Machine-learning estimates, not calculations

{"compound": "film of trigonal GeO2 (10-11) on cubic NaCl (110)", "method": "estimated r2SCAN+rVV10", "work of separation per unit area [J/m2]": 0.69}
{"compound": "film of β-Ta2N (10-10) on hexagonal Ru (0001)", "method": "estimated r2SCAN+rVV10", "work of separation per unit area [J/m2]": 4.55}
{"compound": "film of cubic TbHg (100) on cubic CoSi2 (111)", "method": "estimated r2SCAN+rVV10", "work of separation per unit area [J/m2]": 3.25}
{"compound": "film of cubic ScPt (110) on hexagonal BaAgSb (11-20)", "method": "estimated r2SCAN+rVV10", "remark": "this method failed a lab check: work of separation", "work of separation per unit area [J/m2]": 1.4}